We used a machine-learned model to estimate what the named method would give for every value below; these are not calculations or measurements. Some random noise has been added.

The interfacial work of separation obtained with estimated r2SCAN for a layer of W(110) on a substrate of Sr-ended cubic perovskite-type SrVO3(001) with 2.3 atoms of Zr per square nanometre sandwiched between them (remark: not checked against measurements) is 0.6 J/m2.
[estimated r2SCAN+rVV10] The work of separation (relaxed separated slabs minus the joined interface, per unit area, with the impurity on its preferred side) for Au(111) bonded to rhombohedral trifluoride-type AlF3(01-12) with Ti at 9.7 atoms per nm² in between (remark: this method failed a lab check: a work of adhesion's change between two substrates) is about 1.04 J/m2.
Evaluating the work of separation (relaxed separated slabs minus the joined interface, per unit area, with the impurity on its preferred side) for the Rh(001)/HfO2(101) (tetragonal zirconia structure) boundary decorated with C at 13.4 atoms per nm² (remark: not checked against measurements) with estimated r2SCAN gives about 0.2 J/m².
Evaluating the work of adhesion (energy per area to part the interface into relaxed surfaces, leaving the impurity where the energy is lower) for Ga(010)/fluorite-type ThO2(110) with 2.7e14 atoms/cm² of F between film and substrate (remark: this method failed a lab check: a work of adhesion's change between two substrates) with estimated r2SCAN+rVV10 gives about 1.5 J/m2.
For the K(110)/Ni2Si(100) (Co2Si structure) junction incorporating 2.3 atoms/nm² of N (remark: not checked against measurements), the estimated r2SCAN work of separation (relaxed separated slabs minus the joined interface, per unit area, with the impurity on its preferred side) is about 1.2 J/m².
System: the Pt(001)/KCl(110) (rock salt structure) stack with 1.06 ML of O between the layers (remark: not checked against measurements); functional: estimated r2SCAN; work of adhesion (energy per area to part the interface into relaxed surfaces, leaving the impurity where the energy is lower): 0.2 J/m².
In the estimated r2SCAN+rVV10 description of a layer of Tl(0001) on a substrate of Na2O(111) (antifluorite structure) with 0.33 ML of O sandwiched between them (remark: this method failed a lab check: a work of adhesion's change between two substrates), the relaxed film-substrate work of separation is 0.40 J/m2.
